Machine-learning estimates, not calculations

film of HfGeTe4(010) [Cmc21] on ZrOS(110) [P213]; ML-r2SCAN+rVV10; ideal work of separation (W_sep) 0.32 J m⁻²
Im-3m Na(110) on Pm-3m ScAl3(100); ML-r2SCAN+rVV10; ideal work of separation (W_sep) 1.03 J m⁻²
Fd-3m ZnGa2O4(100) on Pm-3m BaZrO3(100); ML-r2SCAN+rVV10; ideal work of separation (W_sep) 1.87 J m⁻²
film of MgAg(110) [Pm-3m] on TmOI(001) [P4/nmm]; ML-r2SCAN+rVV10 (remark: this method failed a lab check: work of separation); ideal work of separation (W_sep) 0.47 J m⁻²
Mo(110) on LaInO3(001) (orthorhombic perovskite structure); ML-r2SCAN+rVV10 (remark: this method failed a lab check: a work of adhesion's change between two substrates); separation work 2.58 J m⁻²
film of BiOBr(001) [P4/nmm] on NdS2(010) [P21/c]; ML-r2SCAN+rVV10; ideal work of separation (W_sep) 0.43 J m⁻²
Be(0001) on Pt-ended PtCoO2(0001) (delafossite structure); ML-r2SCAN+rVV10 (remark: this method has passed no lab check, and failed one on pairs that react); separation work 6.18 J m⁻²
film of MoO2(10-1) [P21/c] on Pd7Se4(010) [P21212]; ML-r2SCAN+rVV10; ideal work of separation (W_sep) 0.94 J m⁻²
film of TaNi3(001) [Pmmn] on Hf3Al3C5(0001) [P63/mmc]; ML-r2SCAN+rVV10; ideal work of separation (W_sep) 3.82 J m⁻²
Pm-3n Mo3Si(110) on Pnma LaYO3(001); ML-r2SCAN+rVV10 (remark: this method failed a lab check: work of separation); ideal work of separation (W_sep) 2.21 J m⁻²
film of La(111) on ZrO2-terminated cubic perovskite-structured BaZrO3(001); ML-r2SCAN+rVV10 (remark: this method failed a lab check: a work of adhesion's change between two substrates); separation work 1.67 J m⁻²
film of SrHg(111) [Pm-3m] on Nb(110) [Im-3m]; ML-r2SCAN+rVV10; ideal work of separation (W_sep) 2.03 J m⁻²
film of CuGaSe2(103) [I-42d] on Cu2CdGeSe4(103) [I-42m]; ML-r2SCAN+rVV10; ideal work of separation (W_sep) 0.88 J m⁻²
film of HoAs(100) [Fm-3m] on NaTmS2(10-14) [R-3m]; ML-r2SCAN+rVV10 (remark: this method failed a lab check: work of separation); ideal work of separation (W_sep) 1.44 J m⁻²
film of Y6WO12(01-12) [R-3] on RbTmS2(10-11) [R-3m]; ML-r2SCAN+rVV10; ideal work of separation (W_sep) 1.06 J m⁻²
film of Pd2B(110) [Pnnm] on Ta2C(0001) [P-3m1]; ML-r2SCAN+rVV10; ideal work of separation (W_sep) 3.98 J m⁻²
film of Gd3NbO7(111) [Cmcm] on CuAlS2(101) [I-42d]; ML-r2SCAN+rVV10; ideal work of separation (W_sep) 1.4 J m⁻²
film of Hf3Al3C5(0001) [P63/mmc] on LuIr2(111) [Fd-3m]; ML-r2SCAN+rVV10; ideal work of separation (W_sep) 3.76 J m⁻²
film of Pd(100) [Fm-3m] on FePt(001) [P4/mmm]; ML-r2SCAN+rVV10; ideal work of separation (W_sep) 5.6 J m⁻²
film of MoC(10-10) [P-6m2] on MoB2(10-11) [R-3m]; ML-r2SCAN+rVV10; ideal work of separation (W_sep) 5.81 J m⁻²
film of Sb(0001) [R-3m] on GaSb(111)A [F-43m]; ML-r2SCAN+rVV10 (remark: this method failed a lab check: work of separation); ideal work of separation (W_sep) 0.57 J m⁻²
P63/mmc Ti3Al(10-10) on Imm2 Cu2GeTe3(010); ML-r2SCAN+rVV10; ideal work of separation (W_sep) 2.3 J m⁻²
P63/mmc Ti(0001) on Fm-3m TiC(100); ML-r2SCAN+rVV10; ideal work of separation (W_sep) 4.02 J m⁻²
P63/mcm Y5Ge3(0001) on Pm-3m FeNi3(111); ML-r2SCAN+rVV10; ideal work of separation (W_sep) 2.98 J m⁻²